Machine-learning estimates, not calculations

Q: What does ML-predicted r2SCAN+rVV10 give for I4/mmm WSi2(101) on P63/mmc Be(0001)?
A: The work of separation is 2.7 J/m².

Task: estimate the ML-predicted r2SCAN+rVV10 result for Pm-3m HoRh(110) on Cmcm YGe(111).
Answer: work of separation 2.5 J/m²

Task: estimate the ML-predicted r2SCAN+rVV10 result for the Li3PO4(110) (lithiophosphate structure)/Ce(111) interface (remark: this method failed a lab check: a work of adhesion's change between two substrates).
Answer: work of separation 0.9 J/m²

Task: estimate the ML-predicted r2SCAN+rVV10 result for Fm-3m Cu(110) on P42/mnm MnO2(110) (remark: this method failed a lab check: work of separation).
Answer: work of separation 2 J/m²

Task: estimate the ML-predicted r2SCAN+rVV10 result for R-3m LiCoO2(0001) on P6_3/mmc WS2(0001).
Answer: work of separation 0.6 J/m²

Task: estimate the ML-predicted r2SCAN+rVV10 result for R-3c LaCuO3(01-12) on P6/mmm YSi2(10-10).
Answer: work of separation 5.4 J/m²

Task: estimate the ML-predicted r2SCAN+rVV10 result for Im-3m Li(110) on Pm-3m YPt3(110).
Answer: work of separation 3.4 J/m²

Q: What does ML-predicted r2SCAN+rVV10 give for P6_3/mmc Nb4AlC3(0001) on P6_3/mmc Dy(0001)?
A: The work of separation is 3.3 J/m².

Task: estimate the ML-predicted r2SCAN+rVV10 result for Pm-3m CoAl(100) on Fddd Ag2SO4(111) (remark: this method failed a lab check: work of separation).
Answer: work of separation 2 J/m²

Q: What does ML-predicted r2SCAN+rVV10 give for the MoSi-terminated Mo3Si(001) (A15 structure)/TiN(001) interface (remark: this method has passed no lab check, and failed one on pairs that react)?
A: The work of separation is 2.3 J/m².

Q: What does ML-predicted r2SCAN+rVV10 give for P63/mmc AgCoO2(10-10) on Cmcm BaPdS2(110)?
A: The work of separation is 0.8 J/m².

Task: estimate the ML-predicted r2SCAN+rVV10 result for P-3m1 Ag2F(01-11) on P-3m1 MgCl2(0001) (remark: this method failed a lab check: work of separation).
Answer: work of separation 0.4 J/m²

Task: estimate the ML-predicted r2SCAN+rVV10 result for P6/mmm BaAg5(10-10) on P4_2/nmc ZrO2(001) (remark: this method failed a lab check: work of separation).
Answer: work of separation 0.9 J/m²

Task: estimate the ML-predicted r2SCAN+rVV10 result for Pa-3 PdSb2(111) on Fd-3m ZrMo2(111).
Answer: work of separation 4.1 J/m²

Task: estimate the ML-predicted r2SCAN+rVV10 result for the YB-terminated YB2(11−21) (aluminium diboride structure)/Sb(0001) interface (remark: this method has passed no lab check, and failed one on pairs that react).
Answer: work of separation 0.9 J/m²

Q: What does ML-predicted r2SCAN+rVV10 give for Pm-3m PrCd(111) on Fd-3m LaRh2(111)?
A: The work of separation is 3.2 J/m².

Q: What does ML-predicted r2SCAN+rVV10 give for I4/m Ta4N5(100) on R-3m RbLuSe2(0001) (remark: this method failed a lab check: work of separation)?
A: The work of separation is 0.6 J/m².

Q: What does ML-predicted r2SCAN+rVV10 give for Pm-3m CoAl(110) on Pnma SrRuO3(010)?
A: The work of separation is 3 J/m².

Task: estimate the ML-predicted r2SCAN+rVV10 result for Fm-3m SrF2(111) on Fm-3m KI(110).
Answer: work of separation 0.2 J/m²

Task: estimate the ML-predicted r2SCAN+rVV10 result for P6_3/mmc AuSn(0001) on Pm-3m ErMg(110).
Answer: work of separation 2.9 J/m²

Task: estimate the ML-predicted r2SCAN+rVV10 result for P6_3/mmc Ru(0001) on P2_1/m TaSe3(10-1).
Answer: work of separation 1.4 J/m²

Task: estimate the ML-predicted r2SCAN+rVV10 result for I4/mmm NbGa3(101) on P-3m1 Mg3Nb6O11(10-10) (remark: this method failed a lab check: work of separation).
Answer: work of separation 1.9 J/m²

Task: estimate the ML-predicted r2SCAN+rVV10 result for the Ga-terminated Ti2GaC(0001) (211 MAX structure)/Pb(001) interface (remark: this method has passed no lab check, and failed one on pairs that react).
Answer: work of separation 1.2 J/m²

Task: estimate the ML-predicted r2SCAN+rVV10 result for P-3m1 ZrTe2(0001) on I222 Ag2BaSnS4(010) (remark: this method failed a lab check: work of separation).
Answer: work of separation 0.2 J/m²

Q: What does ML-predicted r2SCAN+rVV10 give for R-3m Sb2Te3(0001) on P-3m1 Ag2BaS2(0001)?
A: The work of separation is 0.5 J/m².

Q: What does ML-predicted r2SCAN+rVV10 give for Pm-3n Nb3Sn(110) on I-42d CuGaS2(110) (remark: this method failed a lab check: work of separation)?
A: The work of separation is 3.1 J/m².

Task: estimate the ML-predicted r2SCAN+rVV10 result for Pm-3m ScPt(110) on Fm-3m CaF2(110) (remark: this method failed a lab check: work of separation).
Answer: work of separation 1 J/m²

Task: estimate the ML-predicted r2SCAN+rVV10 result for Fd-3m LuRh2(100) on Pnma HfSi(110).
Answer: work of separation 3.8 J/m²

Task: estimate the ML-predicted r2SCAN+rVV10 result for Fm-3m NdSe(100) on P6_3/mmc Ti2AlC(0001).
Answer: work of separation 2.2 J/m²

Q: What does ML-predicted r2SCAN+rVV10 give for Im-3m Nb(110) on R-3m NaRhO2(0001) (remark: this method failed a lab check: work of separation)?
A: The work of separation is 0.7 J/m².

Q: What does ML-predicted r2SCAN+rVV10 give for P-4m2 Ga2AsP(100) [zincblende (110)] on F-43m SiGe(110)?
A: The work of separation is 2.6 J/m².

Task: estimate the ML-predicted r2SCAN+rVV10 result for the NbN(110) (rock salt structure)/Sr(111) interface (remark: this method has passed no lab check, and failed one on pairs that react).
Answer: work of separation 2.4 J/m²